Approximate values from a learned model for materials that may not exist:

We ran ML-r2SCAN+rVV10 on C6H9ClN2O2 (C2/c) and found that its mean electron effective mass is 5.6 electron masses.

When YbIn(111) on top of chromium aluminum carbide (0001) is calculated with ML-r2SCAN+rVV10 (remark: this method failed a lab check), the work of separation is 3.09 J/m².

We ran ML-DFT-r2SCAN on Ni2 O4 (C2/m) and found that its static dielectric constant is 14.0.

We ran ML-r2SCAN+U on ZnFeHoO4 (Imma) and found that its mean electron effective mass is 7.2 electron masses.

When Co5 Ga1 Y5 (Cmcm) is calculated with ML-PBEsol + SOC, the resistivity at 300 K is 125 μΩ cm.

When Bi4 F32 Hf3 Hg9 Te6 (P2_1/m) is calculated with ML-r2SCAN and r2SCAN+rVV10, the electronic permittivity is 4.33.

When the (111) facet of Ca1 F4 Zn1 (C2/c) is calculated with ML-DFT-r2SCAN, the ionization potential is 8.07 eV.

We ran ML-DFT-r2SCAN on a-Co0.75Zr0.23P0.02 (remark: a learned potential made the glass) and found that its density is 8.17 g/cm³.

When R-3m Cs2O(0001) on P4/nmm LaOF(101) is calculated with ML-r2SCAN+rVV10 with HSE06 band edges, the valence offset (film less substrate) is 4.40 eV.

When hexagonal boron nitride (0001) with a MgSe2(100) overlayer is calculated with ML-r2SCAN+rVV10 with HSE06 band edges, the valence offset (film less substrate) is 0.88 eV.

We ran ML-DFT-r2SCAN on InAsO4 (P21/c) and found that its bulk modulus is 118 GPa.

We ran ML-DFT-r2SCAN on HfTiNbSnB5 (Cmcm) and found that its shear modulus is 141 GPa.

When the (131) surface of La3Pd2Sn4 (C2/m) is calculated with ML-DFT-r2SCAN, the work function is 3.63 eV.

We ran ML-DFT-r2SCAN on Ag1 Cd1 F6 Rh1 (P-31c) (remark: without LO-TO splitting) and found that its highest zone-center phonon frequency is 520 cm⁻¹.

We ran ML-r2SCAN with HSE06's shift on amorphous Ta45Sc39Pb16 oxide (remark: a learned potential made the glass; this method failed a lab check) and found that its estimated Tauc gap is 4.38 eV.

When amorphous Al83Co17 oxynitride with 24% N is calculated with ML-r2SCAN+rVV10 (remark: a learned potential made the glass), the formation energy is -2.54 eV/atom.